Estimates, from a fitted model

Each compound, then its ML-estimated elastic constant C12 [GPa]
Co1.3Pt0.7 = 153
Si0.88Sn0.12 = 53
K7Mo3ICl18 = 11.0
F2 = 3.57
Ho2Se3 = 31.6
Mn2.43Fe0.47Ca0.12Sc0.297Al1.683Si3O12 = 110
GdVW3O13 = 64
In0.74Sn0.26 = 41.9
MgGe2 = 42.8
Mo3Te6.6Sb0.4 = 36.4
NbVS = 116
Mo0.9Nb0.1 = 156
Ir0.92Hg0.08 = 204
Ba0.5Sr0.5N2O6 (Pa-3, no. 205) = 28.1
AgBiBr6Rb2 = 18.4
ZnPd3O4 = 150
Bi0.89Sb0.11 = 25.2
Dy2Mn1.75C0.25O7 = 114
Cd2Si = 41.6
BeSi2 = 53
Pm-3m BaCsCl3 = 11.5
RbBaF3 = 22.0
Sc1.9Ca0.1CuO4 = 137
cobalt(III) bromide (P6_3/m, no. 176) = 9.7
CsRbCl2 = 7.9
cesium lithium chromate = 17.3
Cu2Ge = 92
ScAsS4 = 5.7
Ni0.34Cu0.66 = 132
Ag4As3AuF22 = 21.1
Ga2BP3 = 59
SbAg (Pm-3m, no. 221) = 50.1